Machine-learning estimates, not calculations

With ML-HSE, we obtain for a pair made of Co in an interstitial position and a Ge-on-Al substitution in w-AlN a binding energy Eb (Ge_Al′ + Co_i′ → (Ge_Al–Co_i)′′, positive = bound) of 0.92 eV.
Calculations on As on N's site next to Y on Ga's site in wurtzite GaN (P63mc) with ML-estimated HSE yield a binding energy Eb (As_N• + Y_Ga× → (As_N–Y_Ga)•, positive = bound) of -0.16 eV.
With ML-HSE, we obtain for a pair made of a Ni-on-Ge substitution and a Mn-on-Ge substitution in α-quartz GeO2 (P3121, #152) a binding energy Eb (Mn_Ge• + Ni_Ge× → (Mn_Ge–Ni_Ge)•, positive = bound) of 0.41 eV.
With estimated HSE, we obtain for a pair made of a Se-on-O substitution and a Mg-on-In substitution in bixbyite In2O3 (Ia-3, #206) a binding energy Eb (Mg_In′ + Se_O•• → (Mg_In–Se_O)•, positive = bound) of 1.53 eV.
Calculations on a pair made of a S-on-O substitution and a S-on-O substitution in tetragonal rutile SnO2 with ML-estimated HSE yield a binding energy Eb (S_O•• + S_O•••• → (S_O–S_O)••••••, positive = bound) of 0.07 eV.
With ML-estimated HSE, we obtain for a pair made of a Ca-on-Zr substitution and a Be-on-Zr substitution in m-ZrO2 a binding energy Eb (neutral defects, positive = bound) of 1.54 eV.
Calculations on a pair made of a Zn-on-Si substitution and a S-on-O substitution in low quartz (SiO2) with ML-HSE yield a binding energy Eb (S_O× + Zn_Si× → (S_O–Zn_Si)×, positive = bound) of 4.07 eV.
With ML-estimated HSE, we obtain for a pair made of a N-on-O substitution and a Be-on-Al substitution in corundum (Al2O3) a binding energy Eb (Be_Al× + N_O••• → (Be_Al–N_O)•••, positive = bound) of 2.78 eV.
With ML-HSE, we obtain for a pair made of Cu in an interstitial position and Co in an interstitial position in c-Si a binding energy Eb (Co_i• + Cu_i× → (Co_i–Cu_i)•, positive = bound) of 0.29 eV.
With ML-predicted HSE, we obtain for In on Hf's site next to Nb on Hf's site in monoclinic HfO2 (P21/c) a binding energy Eb (In_Hf′ + Nb_Hf× → (In_Hf–Nb_Hf)′, positive = bound) of 0.07 eV.
With surrogate HSE, we obtain for a pair made of a Sn-on-Ge substitution and a F-on-Ge substitution in zinc-blende SiGe (alloy with ordered site occupancy) a binding energy Eb (F_Ge• + Sn_Ge× → (F_Ge–Sn_Ge)•, positive = bound) of 0.51 eV.
With ML-estimated HSE, we obtain for Ga on Ge's site next to La on Ge's site in diamond-cubic Ge (Fd-3m) a binding energy Eb (neutral defects, positive = bound) of 0.92 eV.
With estimated HSE, we obtain for a pair made of a Mn-on-Zn substitution and a Be-on-Zn substitution in InGaZnO4 (P2/m, #10) (alloy with ordered site occupancy) a binding energy Eb (neutral defects, positive = bound) of 0.05 eV.
Calculations on a pair made of a Zr-on-W substitution and a Ti-on-W substitution in 2H-WSe2 with ML-predicted HSE yield a binding energy Eb (EF = Ev + Eg/2, positive = bound) of -0.42 eV.
With ML-estimated HSE, we obtain for a pair made of H in an interstitial position and an In-on-Y substitution in cubic Y2O3 a binding energy Eb (In_Y× + H_i• → (In_Y–H_i)•, positive = bound) of 0.2 eV.
Calculations on a pair made of K in an interstitial position and a Be-on-Ga substitution in beta-Ga2O3 (C2/m, #12) with ML-predicted HSE yield a binding energy Eb (Fermi level at the host's own trapped hole's level, positive = bound) of 0.23 eV.